# Properties predicted by machine learning for possibly hypothetical materials (not calculations)

compound & space group & case & functional & remark & result \\
\hline
AlCuMg₂S₄ & I4̄2m, tetragonal & (102) face & ML-r2SCAN+rVV10 & - & surface energy 0.79 J/m2 \\
Mg2HgSe3 & Cmc21 & - & ML-HSEsol & - & static dielectric constant 9.3 \\
Sn7GeS16 & Immm & interstitial H & ML-HSE06 & further charges may be stable & transition level above valence band (+1/0) 1.62 eV \\
SiC(110) (F4̄3m)/cubic KCl(100) stack & - & - & ML-r2SCAN+rVV10 & this method failed a lab check & work of separation 0.43 J/m² \\
As₃CdLa₃Te & I4̄3m, cubic & - & ML-r2SCAN & - & bulk modulus 60 GPa \\
glassy Si₀.₆₈Ti₀.₂₄Y₀.₀₈O₀.₉₈N₀.₆₅₃ & - & - & ML-r2SCAN & a learned potential made the glass & formation energy -2.21 eV/atom \\
Co₃FeH₂₄K₆Li₄Rb₂ & P2₁/c, monoclinic & cobalt self-interstitial (Coᵢ) & ML-DD-RSH-CAM & further charges may be stable & transition level above valence band (+1/0) 3.80 eV \\
Br₂CLa₂ & R3̄m, rhombohedral & (0001) face & ML-r2SCAN+rVV10 & - & surface energy 0.10 J/m2 \\
NH₄NaNiP₂Si₇·3H₂O & Cc, monoclinic & (010) face, from the bulk band edges & ML-r2SCAN+U & - & ionization energy 5.12 eV \\
AlSSbSe₂ & R3m, rhombohedral & - & ML-r2SCAN+rVV10 & - & hole mass 0.66 m_e \\
Ca₄CoHo₃Ni₂Pt₂ & P4mm, tetragonal & - & ML-r2SCAN & - & plasma frequency 2.79 eV \\
Dy2Ge3Si2 & C2/m & - & ML-r2SCAN & - & plasma frequency 3.70 eV \\
hexagonal Re(0001)/monoclinic In₂Ge₂O₇(110) stack, lattice match 2 & - & - & ML-r2SCAN+rVV10 & this method failed a lab check & work of separation 2.04 J/m² \\
Ag₄Ga₂Mg₅YZn₃ & Cc, monoclinic & neutral vacant yttrium site (Va_{Y}), yttrium chemical potential at its upper limit & ML-r2SCAN & - & formation energy 2.90 eV \\
B-type pentoxide-structured Nb₂O₅(110)/CuPd(110) interface & - & - & ML-r2SCAN+rVV10 & this method failed a lab check & work of separation 1.11 J/m² \\
Ba₃OSb₄ & P2₁/c, monoclinic & - & ML-r2SCAN+rVV10 & - & bulk modulus 31.0 GPa \\